## Mg2MoMn in P21/m
ML-DFT (r2SCAN) results
interband part of Im ε(ω) at a photon energy of 1.25 eV: 29.5

## Cl6Fr2ScTl in P2_1/c, No. 14
ML-hybrid DFT (HSE06) results
estimated smallest direct gap including spin–orbit coupling (SOC): 4.54 eV

## Ra15Sb5Sc14Sn6 in C2/c, No. 15
ML-DFT (r2SCAN) results
ΘD: 174 K

## GaOSc3 in Pm-3m, No. 221
ML-DFT (r2SCAN) results
interband part of Im ε(ω) at a photon energy of 2 eV: 24.9